Approximate values: calculated results with some random noise added.

The interface separation energy that approximate r2SCAN+rVV10 assigns to PtSi(100) on an As2Te3(001) substrate (remark: this method failed a lab check: work of separation) is 1.10 J m-2.
Based on approximate r2SCAN+rVV10, the work of interfacial separation per unit area for the Re(0001)–TaSi2(11−21) interface (remark: this method failed its lab check) is estimated at 5.08 J m-2.
The interface separation energy for rhombohedral Ga2O3(10-11) on a CaGa4O7(20-1) substrate, according to approximate r2SCAN+rVV10, is about 2.38 J m-2.
For the interface separation energy for Hf(10-10) on a LaSb(100) substrate, the approximate r2SCAN+rVV10 value is about 1.74 J m-2.
For the interface separation energy for Ag(100) on a Pb2ZrTiO6(110) [perovskite (100)] substrate (remark: this method failed a lab check: work of separation), the approximate r2SCAN+rVV10 value is 1.00 J m-2.
Approximate r2SCAN+rVV10 puts the interface separation energy for MgPd(100) on a monoclinic HfZrO4(001) [ferroelectric hafnia (100)] substrate (remark: this method failed a lab check: work of separation) at 1.90 J m-2.
Based on approximate r2SCAN+rVV10, the interface separation energy for Pnma Sb2S3(100) on F-43m BeTe(110) is estimated at about 0.5 J m-2.
Within the approximate r2SCAN+rVV10 approximation, the interface separation energy for LiOH(001) on a cubic C(100) substrate takes the value 0.1 J m-2.
With the approximate r2SCAN+rVV10 functional, the interface separation energy for KGa3(112) on a MgO(100) substrate works out to 0.48 J m-2.
The approximate r2SCAN+rVV10 work of interfacial separation per unit area for the TiAl(101)–InTaO4(−111) interface (remark: this method failed its lab check) is about 2.04 J m-2.
What does approximate r2SCAN+rVV10 give for the interface separation energy of Sc3InN(100) on a ScPt(110) substrate? about 2.3 J m-2.
For Fm-3m Cs2TeCl6(100) on Cmce Bi2TeO6(010), the interface separation energy expected from approximate r2SCAN+rVV10 is 0.29 J m-2.
With approximate r2SCAN+rVV10, the interface separation energy for ZrN(100) on a CoSi(100) substrate is about 3.4 J m-2.
Q: What is the approximate r2SCAN+rVV10 interface separation energy for Pmc21 AlInN2(010) [wurtzite (10-10)] on R-3m Sr3V2O8(0001)? A: 1.1 J m-2.
Turning to P-3m1 BaMg2As2(0001) on P63mc ZnO(11-20), the approximate r2SCAN+rVV10 interface separation energy amounts to about 1.53 J m-2.
As for I-42d MgGeP2(100) on I41/amd TiO2(112), the interface separation energy with approximate r2SCAN+rVV10 comes out at about 1.0 J m-2.
What does approximate r2SCAN+rVV10 give for the interface separation energy of Pb2ZrTiO6(110) [perovskite (100)] on a Ga2AsP(100) [zincblende (110)] substrate? about 1.20 J m-2.
